Neural-network predictions:

[ML-HSE06 with spin–orbit coupling] In₀.₃₁₂₅Al₀.₁₈₇₅Ga₀.₅Sb/GaP₀.₀₆₂₅Sb₀.₉₃₇₅ heterostructure on GaSb(001) (remark: this method failed a lab check): hole barrier from the first layer into the second = 0.0 eV
[ML-HSE06 with spin–orbit coupling] Zn₀.₄₃₇₅Mg₀.₅₆₂₅S₀.₈₇₅Se₀.₁₂₅/In₀.₅Ga₀.₅P heterostructure on InAs₀.₈₁₂₅Sb₀.₁₈₇₅(001) (remark: this method failed a lab check): hole barrier from the first layer into the second = -1.2 eV
[ML-HSE06 with spin–orbit coupling] AlAs₀.₆₈₇₅Sb₀.₃₁₂₅/In₀.₁₂₅Ga₀.₈₇₅P heterostructure on AlP(001) (remark: this method failed a lab check): hole barrier from the first layer into the second = 0.7 eV
[ML-HSE06 with spin–orbit coupling] In₀.₉₃₇₅Ga₀.₀₆₂₅As/In₀.₄₃₇₅Al₀.₅₆₂₅As heterostructure on InAs(001) (remark: this method failed a lab check): hole barrier from the first layer into the second = 0.1 eV
[ML-HSE06 with spin–orbit coupling] In₀.₁₈₇₅Al₀.₅Ga₀.₃₁₂₅Sb/InAs₀.₇₅Sb₀.₂₅ heterostructure on InAs(001) (remark: this method failed a lab check): hole barrier from the first layer into the second = 0.2 eV
[ML-HSE06 with spin–orbit coupling] Al₀.₆₂₅Ga₀.₃₇₅As₀.₆₂₅Sb₀.₃₇₅/GaSb heterostructure on InP(001) (remark: this method failed a lab check): hole barrier from the first layer into the second = -0.8 eV
[ML-HSE06 with spin–orbit coupling] In₀.₆₂₅Al₀.₃₇₅P/In₀.₅₆₂₅Al₀.₄₃₇₅Sb heterostructure on In₀.₆₈₇₅Ga₀.₃₁₂₅As(001) (remark: this method failed a lab check): hole barrier from the first layer into the second = -1.2 eV
[ML-HSE06 with spin–orbit coupling] In₀.₆₈₇₅Al₀.₂₅Ga₀.₀₆₂₅As₀.₅₆₂₅P₀.₄₃₇₅/GaAs₀.₃₁₂₅Sb₀.₆₈₇₅ heterostructure on InP(001) (remark: this method failed a lab check): hole barrier from the first layer into the second = -0.9 eV
[ML-HSE06 with spin–orbit coupling] GaAs/Si₀.₃₁₂₅Ge₀.₆₈₇₅ heterostructure on Ge(110) (remark: this method failed a lab check): hole barrier from the first layer into the second = -0.4 eV
[ML-HSE06 with spin–orbit coupling] In₀.₁₈₇₅Ga₀.₈₁₂₅N/GaN heterostructure on In₀.₁₂₅Ga₀.₈₇₅N(0001) (remark: this method failed a lab check): hole barrier from the first layer into the second = 0.1 eV
[ML-HSE06 with spin–orbit coupling] Al₀.₁₈₇₅Ga₀.₈₁₂₅N/In₀.₂₅Al₀.₆₂₅Ga₀.₁₂₅N heterostructure on GaN(0001) (remark: this method failed a lab check): hole barrier from the first layer into the second = 0.0 eV
[ML-HSE06 with spin–orbit coupling] Si₀.₃₄₃₇₅Ge₀.₆₅₆₂₅/Si₀.₆₈₇₅Ge₀.₂₈₁₂₅Sn₀.₀₃₁₂₅ heterostructure on Si₀.₂₅Ge₀.₇₅(110) (remark: this method failed a lab check): hole barrier from the first layer into the second = 0.2 eV
[ML-HSE06 with spin–orbit coupling] Cd₀.₄₃₇₅Mg₀.₅₆₂₅S/GaAs₀.₁₈₇₅P₀.₈₁₂₅ heterostructure on GaP(001) (remark: this method failed a lab check): hole barrier from the first layer into the second = -1.5 eV
[ML-HSE06 with spin–orbit coupling] GaAs₀.₅Sb₀.₅/InAs heterostructure on AlAs₀.₃₇₅Sb₀.₆₂₅(001) (remark: this method failed a lab check): hole barrier from the first layer into the second = 0.3 eV
[ML-HSE06 with spin–orbit coupling] In₀.₄₃₇₅Ga₀.₅₆₂₅Sb/In₀.₃₁₂₅Al₀.₅₆₂₅Ga₀.₁₂₅Sb heterostructure on GaSb(001) (remark: this method failed a lab check): hole barrier from the first layer into the second = 0.3 eV
[ML-HSE06 with spin–orbit coupling] MgS₀.₆₂₅Se₀.₃₇₅/GaAs heterostructure on MgS(001) (remark: this method failed a lab check): hole barrier from the first layer into the second = -2.1 eV
[ML-HSE06 with spin–orbit coupling] Al₀.₀₆₂₅Ga₀.₉₃₇₅Sb/AlAs₀.₃₁₂₅Sb₀.₆₈₇₅ heterostructure on In₀.₃₇₅Al₀.₆₂₅Sb(110) (remark: this method failed a lab check): hole barrier from the first layer into the second = 0.5 eV
[ML-HSE06 with spin–orbit coupling] In₀.₆₈₇₅Al₀.₃₁₂₅As₀.₆₈₇₅Sb₀.₃₁₂₅/In₀.₆₂₅Al₀.₃₇₅P heterostructure on GaSb(001) (remark: this method failed a lab check): hole barrier from the first layer into the second = 0.4 eV
[ML-HSE06 with spin–orbit coupling] In₀.₂₅Ga₀.₇₅As/Ge heterostructure on GaAs(110) (remark: this method failed a lab check): hole barrier from the first layer into the second = -0.4 eV
[ML-HSE06 with spin–orbit coupling] Zn0.5Cd0.5S0.8125Te0.1875/In0.25Al0.75P on In0.344Ga0.656P(001) (remark: this method failed a lab check): hole barrier from the first layer into the second = 0.0 eV
[ML-HSE06 with spin–orbit coupling] Al0.125Ga0.875N/In0.125Al0.8125Ga0.0625N on ZnO(0001) (remark: this method failed a lab check): hole barrier from the first layer into the second = 0.3 eV
[ML-HSE06 with spin–orbit coupling] Zn₀.₃₁₂₅Cd₀.₆₈₇₅Te/Cd₀.₆₈₇₅Mg₀.₃₁₂₅S₀.₂₅Te₀.₇₅ heterostructure on CdTe(001) (remark: this method failed a lab check): hole barrier from the first layer into the second = 0.3 eV
[ML-HSE06 with spin–orbit coupling] Ge₀.₈₇₅Sn₀.₁₂₅/Si₀.₅₆₂₅Ge₀.₄₃₇₅ heterostructure on Si₀.₇₈₁₂₅Ge₀.₂₁₈₇₅(001) (remark: this method failed a lab check): hole barrier from the first layer into the second = 0.9 eV
[ML-HSE06 with spin–orbit coupling] Zn₀.₄₃₇₅Cd₀.₅₆₂₅Se₀.₇₅Te₀.₂₅/AlAs₀.₈₁₂₅P₀.₁₈₇₅ heterostructure on InP(001) (remark: this method failed a lab check): hole barrier from the first layer into the second = -0.1 eV
[ML-HSE06 with spin–orbit coupling] Si₀.₁₂₅Ge₀.₈₇₅/In₀.₁₈₇₅Al₀.₆₂₅Ga₀.₁₈₇₅As heterostructure on Si₀.₅Ge₀.₅(001) (remark: this method failed a lab check): hole barrier from the first layer into the second = 0.8 eV
[ML-HSE06 with spin–orbit coupling] Si₀.₁₂₅Ge₀.₈₇₅/Si₀.₀₉₃₇₅Ge₀.₉₀₆₂₅ heterostructure on Ge(001) (remark: this method failed a lab check): hole barrier from the first layer into the second = 0.0 eV
[ML-HSE06 with spin–orbit coupling] MgS₀.₄₃₇₅Se₀.₅Te₀.₀₆₂₅/Zn₀.₀₆₂₅Cd₀.₉₃₇₅S heterostructure on InP(001) (remark: this method failed a lab check): hole barrier from the first layer into the second = 0.0 eV
[ML-HSE06 with spin–orbit coupling] In0.875Ga0.125As0.4375P0.5625/InAs on In0.75Al0.25As(001) (remark: this method failed a lab check): hole barrier from the first layer into the second = -0.2 eV
[ML-HSE06 with spin–orbit coupling] Mg₀.₁₂₅Zn₀.₈₇₅O/Al₀.₅Ga₀.₅N heterostructure on GaN(0001) (remark: this method failed a lab check): hole barrier from the first layer into the second = 0.3 eV
[ML-HSE06 with spin–orbit coupling] InAs/Al₀.₄₃₇₅Ga₀.₅₆₂₅As₀.₄₃₇₅Sb₀.₅₆₂₅ heterostructure on InAs(001) (remark: this method failed a lab check): hole barrier from the first layer into the second = -0.3 eV
[ML-HSE06 with spin–orbit coupling] Al₀.₈₁₂₅Ga₀.₁₈₇₅As₀.₂₅Sb₀.₇₅/In₀.₁₈₇₅Al₀.₈₁₂₅Sb heterostructure on Al₀.₈₇₅Ga₀.₁₂₅Sb(001) (remark: this method failed a lab check): hole barrier from the first layer into the second = -0.1 eV
[ML-HSE06 with spin–orbit coupling] GaAs/In0.375Al0.625P0.75Sb0.25 on InP(001) (remark: this method failed a lab check): hole barrier from the first layer into the second = 0.3 eV